These calculated values have been blurred a little, so none is exact

{"formula": "monoclinic HfO2", "case": "nearest-neighbor pair of an O interstitial and a H_i interstitial", "xc": "approximate HSE06", "transition level above valence band (-1/-3) [eV]": 4.7}